- junction between In0.375Ga0.625As0.875Sb0.125 and In0.25Al0.75As0.375Sb0.625, coherently strained to (001)-oriented InAs0.4375P0.5625: ML-HSE06 with spin–orbit coupling (remark: this method failed a lab check) electron barrier from the first layer into the second 1.1 eV
- amorphous SiO2–HfO2 dielectric stack whose terbium oxide interlayer contains 10.9×10¹⁴ cations per square centimetre: ML-r²SCAN (remark: a learned potential made the glass; this method failed a lab check; the HfO2 is largely crystalline) threshold shift -0.41 V
- P-3m1 SnS2(0001) on I-42d CuGaTe2(110): ML-r²SCAN+rVV10 with HSE06 band edges valence offset (film less substrate) -2.0 eV
- junction between KTaO3 and LaSc0.25Al0.75O3, coherently strained to (001)-oriented LaScO3: an ML model of a dielectric-dependent hybrid with spin–orbit coupling (remark: this method failed a lab check) hole barrier from the first layer into the second 0.0 eV